Learned estimates of DFT results for real and hypothetical materials (not calculations).

[ML-r2SCAN+rVV10 with HSE06 band edges] Fm-3m AgCl(100) on P4/nmm Bi2OS2(001): valence band offset (film relative to the substrate) = -0.2 eV
[ML-DD-RSH-CAM] CaY2ZrO6 (R3), Li on Ca's site (remark: further charges may be stable): E(+/0) - E_VBM = 1.7 eV
[ML-r2SCAN+U] NaMnOF2 (Cmcm): bulk modulus B_0 = 72 GPa
[ML-r2SCAN+rVV10] yttrium scandate (001) (Pnma)/CaGeAs2(110) (I-42d) stack (remark: this method failed a lab check): interfacial work of separation = 1.4 J m-2
[ML-r2SCAN+rVV10] amorphous As21Te79 (remark: a learned potential made the glass): tensile modulus = 19 GPa
[ML-r2SCAN+U+rVV10] (001)-oriented CrS5CaH2 surface (P-1): ionization potential = 5.7 eV
[ML-r2SCAN meta-GGA] ZrGeSi (R-3m): rigidity modulus = 74 GPa
[ML-r2SCAN meta-GGA] Ta21.7Sr5.4Zr4.4O68.5 glass (remark: a learned potential made the glass): dielectric constant κ (static) = 18
[ML-r2SCAN with HSE06's shift] Zr20.6Ge10.5Ga2.7O66.2 glass (remark: a learned potential made the glass; this method failed a lab check): estimated Tauc gap energy E_T = 5.1 eV
[ML-r2SCAN+rVV10] (10-1)-oriented FePrGe2O7 surface (Cc) (remark: 4f levels left out): ionization potential = 6.4 eV
[ML-r2SCAN meta-GGA] (10-1)-oriented Cr3Te4 surface (P-1): WF = 4.8 eV
[ML-r2SCAN meta-GGA] CdReO4Br (P-1): hole eff. mass = 4 mₑ
[ML-r2SCAN meta-GGA] Au6GeSi (Pmn21): estimated energy gap = 0.0 eV
[ML-HSE06 hybrid DFT] HfP2S6 (Fdd2), fluorine substituting for sulfur (remark: further charges may be stable): E(+/0) - E_VBM = 1.5 eV
[ML-r2SCAN meta-GGA] Re2In3TiScHf (Cmmm): ω_p = 3.0 eV
[ML-r2SCAN+U] VTlAl2S6 (Pmmm): rigidity modulus = 13 GPa
[ML-r2SCAN+rVV10] In2Li2SSe3 (C2) (remark: without LO-TO splitting): highest Γ-point phonon frequency = 381 cm-1
[ML-HSE06 hybrid DFT] HgVI6 (Pmm2): estimated energy gap = 0.8 eV
[ML-r2SCAN+D3] GaSbTe glass (atomic ratio Ga:Sb:Te = 19:17:64) (remark: a learned potential made the glass): estimated energy gap excluding band tails = 1.1 eV
[ML-r2SCAN+rVV10] Si15.8Y12P6.5O65.8 glass (remark: a learned potential made the glass): tensile modulus = 76 GPa
[ML-r2SCAN meta-GGA] CsK3S2 (P-4m2): effective mass of electrons = 0.4 mₑ
[ML-RPBE] (105)-oriented CuSrSi3 surface (I4mm): adsorption energy of atomic carbon at the GGA-RPBE level = 2.9 eV
[ML-r2SCAN meta-GGA] (10-13)-oriented Al3Ir surface (P-6m2): γ_surf = 1.4 J m-2
[ML-r2SCAN meta-GGA] PdRhTa2 (I4/mmm): bulk modulus B_0 = 246 GPa